Predictions of a model fitted to DFT for known or invented materials (not simulated directly):

crystal & functional & remark & ideal work of separation [J/m²] \\
\hline
Ba$_2$ZnO$_3$(001) on a SrMg(111) substrate & ML-r²SCAN+rVV10 & this method failed a lab check & 1.23 \\
Ge$_3$N$_4$(10$\bar{1}$0) on an InGaAs$_2$(100) [zincblende (110)] substrate & ML-r²SCAN+rVV10 & this method failed a lab check & 1.51 \\
Fm-3m YP(100) on Ia-3 Y2O3(110) & ML-r²SCAN+rVV10 & this method failed a lab check & 1.01 \\
ZrSi$_2$(010) on an Ag$_2$ZnSnS$_4$(110) substrate, fit 2 & ML-r²SCAN+rVV10 & this method failed a lab check & 2.09 \\
P63/mmc Na3As(0001) on Pnma BaI2(100) & ML-r²SCAN+rVV10 & this method failed a lab check & 0.25 \\
LiRhO$_2$(10$\bar{1}$4) on a NaLuS$_2$(10$\bar{1}$1) substrate & ML-r²SCAN+rVV10 & this method failed a lab check & 1.10 \\
CaTiO$_3$(010) on a SrUO$_4$(01$\bar{1}$2) substrate & ML-r²SCAN+rVV10 & this method failed a lab check & 1.42 \\
Sn(100) on a HfIr$_3$(100) substrate & ML-r²SCAN+rVV10 & this method failed a lab check & 3.88 \\
Ima2 Ca2Al2O5(010) on Fm-3m Xe(111) & ML-r²SCAN+rVV10 & this method failed a lab check & 0.19 \\
PbTi$_3$O$_7$(101) on a BaO(100) substrate & ML-r²SCAN+rVV10 & this method failed a lab check & 1.14 \\
KCl(110) on a hexagonal MoTe$_2$(0001) substrate & ML-r²SCAN+rVV10 & this method failed a lab check & 0.21 \\
BaF$_2$(111) on a Cu$_2$O(111) substrate & ML-r²SCAN+rVV10 & this method failed a lab check & 0.82 \\
SrHBr(001) on a CoSn$_2$(101) substrate & ML-r²SCAN+rVV10 & this method failed a lab check & 0.31 \\
F-43m AlAs(110) on Pnma SrCO3(101) & ML-r²SCAN+rVV10 & this method failed a lab check & 0.74 \\
FeP$_2$(010) on a GaP(110) substrate & ML-r²SCAN+rVV10 & this method failed a lab check & 1.32 \\
Cmc21 Si2N2O(100) on P4mm BaTiO3(110) & ML-r²SCAN+rVV10 & this method failed a lab check & 3.13 \\